Surrogate-model predictions

Within ML-predicted r2SCAN+rVV10, the K(110)/Na(110) interface is found to have an ideal work of separation (W_sep) of 0.36 J/m².
Within ML-predicted r2SCAN+rVV10, a Pd(111)/Mg-terminated KMgF3(001) stack (remark: this method failed a lab check: a work of adhesion's change between two substrates) is found to have a separation work of 0.62 J/m².
V(110) on CaTiO3(001) (orthorhombic perovskite structure) was studied in ML-predicted r2SCAN+rVV10 (remark: this method failed a lab check: a work of adhesion's change between two substrates), where its separation work equals 2.52 J/m².
Within ML-predicted r2SCAN+rVV10, the Mo3Si(100)/ferroelectric orthorhombic HfO2(110) interface (remark: this method failed a lab check: work of separation) is found to have an ideal work of separation (W_sep) of 2.48 J/m².
Within ML-predicted r2SCAN+rVV10, the ZrSi(001)/Zr(10-11) interface is found to have an ideal work of separation (W_sep) of 3.23 J/m².
Within ML-predicted r2SCAN+rVV10, the TiSi2(010) [Cmcm]/Ba2NF(0001) interface (remark: this method failed a lab check: work of separation) is found to have an ideal work of separation (W_sep) of 1.26 J/m².
the Pd3Sn(110)/CaSe(100) interface was studied in ML-predicted r2SCAN+rVV10 (remark: this method failed a lab check: work of separation), where its ideal work of separation (W_sep) equals 1.37 J/m².
the TaN(11-20) [P-62m]/AgInSe2(110) interface was studied in ML-predicted r2SCAN+rVV10 (remark: this method failed a lab check: work of separation), where its ideal work of separation (W_sep) equals 0.59 J/m².
Within ML-predicted r2SCAN+rVV10, the V3Ge(100)/Ca2Ta2O7(100) interface (remark: this method failed a lab check: work of separation) is found to have an ideal work of separation (W_sep) of 1.37 J/m².
Within ML-predicted r2SCAN+rVV10, the Al(110)/CaAgP(10-10) interface (remark: this method failed a lab check: work of separation) is found to have an ideal work of separation (W_sep) of 1.68 J/m².
Within ML-predicted r2SCAN+rVV10, the Nb5Te4(110)/Ti(0001) interface is found to have an ideal work of separation (W_sep) of 2.36 J/m².
Within ML-predicted r2SCAN+rVV10, Pna21 ZnSiN2(010) on P21/m ZrS3(001) is found to have an ideal work of separation (W_sep) of 0.37 J/m².